Machine-learning estimates, not calculations

monoclinic Ba2ZnO3 (010) on a tetragonal GeO2 (110) substrate
functional: ML-estimated r²SCAN+rVV10
ideal work of separation (W_sep): 0.8 J m⁻²

cubic ScSb (100) on a hexagonal Tm (0001) substrate
functional: ML-estimated r²SCAN+rVV10
ideal work of separation (W_sep): 2.12 J m⁻²

cubic ZnAl2O4 (110) on an orthorhombic Na2PtO2 (001) substrate
functional: ML-estimated r²SCAN+rVV10
ideal work of separation (W_sep): 1.49 J m⁻²

orthorhombic YGe3 (021) on a fcc Pt (110) substrate
functional: ML-estimated r²SCAN+rVV10
ideal work of separation (W_sep): 4.3 J m⁻²

TiO2 (101) [I4_1/amd] on a chalcopyrite CaGeN2 (110) substrate
functional: ML-estimated r²SCAN+rVV10
ideal work of separation (W_sep): 1.17 J m⁻²

I4/m Ti5Se4(110) on P63/mmc Tm(10-10)
functional: ML-estimated r²SCAN+rVV10
ideal work of separation (W_sep): 1.93 J m⁻²

Pmmn RuB2(100) on P63/mcm Zr5Ge3(0001)
functional: ML-estimated r²SCAN+rVV10
ideal work of separation (W_sep): 3.48 J m⁻²

antiperovskite Ti3AlN (100) on a cubic Fe4N (100) substrate
functional: ML-estimated r²SCAN+rVV10
ideal work of separation (W_sep): 4.18 J m⁻²

hexagonal TaS2 (0001) on a cubic Si (111) substrate
functional: ML-estimated r²SCAN+rVV10
remark: this method failed a lab check: work of separation
ideal work of separation (W_sep): 1.6 J m⁻²

orthorhombic As2O5 (100) on a cubic SrTiO3 (100) substrate
functional: ML-estimated r²SCAN+rVV10
ideal work of separation (W_sep): 1.69 J m⁻²

cubic LaNi2 (100) on an anti-Ruddlesden-Popper Ca4P2O (001) substrate
functional: ML-estimated r²SCAN+rVV10
remark: this method failed a lab check: work of separation
ideal work of separation (W_sep): 1.48 J m⁻²

cubic NiMnSb (110) on a cubic Rb2TeCl6 (110) substrate
functional: ML-estimated r²SCAN+rVV10
remark: this method failed a lab check: work of separation
ideal work of separation (W_sep): 1.04 J m⁻²

orthorhombic Fe3Al2Si4 (010) on a tetragonal VNi3 (001) substrate
functional: ML-estimated r²SCAN+rVV10
ideal work of separation (W_sep): 4.38 J m⁻²

cubic BP (111)B on an orthorhombic PtF4 (110) substrate
functional: ML-estimated r²SCAN+rVV10
ideal work of separation (W_sep): 3.2 J m⁻²

orthorhombic CrB (010) on a tetragonal Y2BiO2 (103) substrate
functional: ML-estimated r²SCAN+rVV10
ideal work of separation (W_sep): 2.42 J m⁻²

bcc Li (110) on a cubic Li2AgSb (100) substrate
functional: ML-estimated r²SCAN+rVV10
remark: this method failed a lab check: work of separation
ideal work of separation (W_sep): 1.22 J m⁻²